Estimates for ideal, clean interfaces

When I4/mmm ZrAl3(001) on Cmcm ScSi(001) is calculated with surrogate r2SCAN+rVV10, the work of separation (WoS) is 2.06 J/m2.
We ran surrogate r2SCAN+rVV10 on rhombohedral ZnTiO3(10-14) covered by cubic NiMnSb(110) (remark: this method failed a lab check: work of separation) and found that its work of separation (WoS) is 1.29 J/m2.
We ran surrogate r2SCAN+rVV10 on tetragonal NbTe4(100) covered by B20 PdGa(110) and found that its work of separation (WoS) is 1.2 J/m2.
When tetragonal Hf3Ge2(111) covered by fcc Pt(100) is calculated with surrogate r2SCAN+rVV10, the work of separation (WoS) is 5.73 J/m2.
We ran surrogate r2SCAN+rVV10 on tetragonal KAgO(101) covered by orthorhombic SiS2(100) and found that its work of separation (WoS) is 0.23 J/m2.
When hexagonal Zr3Al3C5(0001) covered by tetragonal Nb21S8(100) is calculated with surrogate r2SCAN+rVV10, the work of separation (WoS) is 2.64 J/m2.
When β′-TaRu(101) covered by tetragonal Zr2Si(101) is calculated with surrogate r2SCAN+rVV10, the work of separation (WoS) is 3.87 J/m2.
We ran surrogate r2SCAN+rVV10 on cubic Fe(110) covered by tetragonal Hf2Si(211) and found that its work of separation (WoS) is 4.08 J/m2.